Approximate values from a learned model (not calculations):

When PbCl2-type CaF2 is calculated with ML-DFT-HSE06, the clamped-ion dielectric permittivity ε(∞) is 2.3.
When Pm on La's site in La5O2NS4 (space group C2/m) is calculated with ML-DFT-HSE06 (remark: further charges may be stable; 4f levels left out), the (+/0) charge transition level above the VBM is 0.1 eV.
We ran ML-DFT-r2SCAN on MgAu2SnS4 (space group P2) and found that its shear modulus is 12 GPa.
We ran ML-DFT-HSE06 on the (20-1) surface of PbGd2(AsO4)2(OH)2 (space group C2/m) (from the bulk band edges) and found that its valence band maximum below the vacuum level is 7.8 eV.
We ran ML-DFT-r2SCAN on FeRh2Te2 (space group P21/m) and found that its shear modulus is 31 GPa.
We ran ML-DFT-r2SCAN on the VNi2Ga/GaP (100) contact and found that its interfacial energy γ is 0.5 J/m^2.
When a (11-1)-oriented surface of Na3MnTi2S6 (space group P-1) is calculated with ML-DFT-r2SCAN, the surface energy γ is 0.4 J/m^2.
We ran ML-DFT-r2SCAN on crystalline Ta3NbN4 on top of amorphous HfO2, interfacial oxygen 4.5 nm⁻² (remark: a learned potential made the glass; this method failed a lab check) and found that its effective work function of the metal on the dielectric is 4.6 eV.
We ran ML-DFT-r2SCAN on Ti3Ru on top of amorphous HfO2 (remark: a learned potential made the glass) and found that its unrelaxed interfacial separation energy per unit area is 3.8 J/m^2.
We ran ML-DFT-r2SCAN on Cr4Mo6Ru5Rh5 (space group Pmc21) and found that its formation energy per atom is -0.1 eV per atom.
We ran ML-r2SCAN+rVV10 on amorphous Si–O–H (38 at.% Si, 21 at.% O and 41 at.% H, ρ = 2.139 g/cm³) (remark: a learned potential made the glass) and found that its formation energy per atom (E_form) is -0.7 eV per atom.
We ran ML-DFT-PBEsol on a (01-15)-oriented surface of CoTe3 (space group R-3) and found that its surface energy γ is 0.5 J/m^2.
We ran ML-r2SCAN and HSE06 on CsVSn2S7 (space group C2) and found that its static relative permittivity is 13.
When amorphous Mg67Sn33 oxide is calculated with ML-r2SCAN+rVV10 (remark: a learned potential made the glass), the formation energy per atom (E_form) is -2.4 eV per atom.
We ran ML-r2SCAN with HSE06's shift on amorphous Ga–Si–Te–Se (14 at.% Ga, 25 at.% Si, 25 at.% Te and 36 at.% Se) (remark: a learned potential made the glass; this method failed a lab check) and found that its estimated optical band gap (Tauc) is 1.6 eV.
When amorphous SiBBiLaOx (Si:B:Bi:La = 44:29:22:5) is calculated with ML-r2SCAN+rVV10 (remark: a learned potential made the glass), the formation energy per atom (E_form) is -2.5 eV per atom.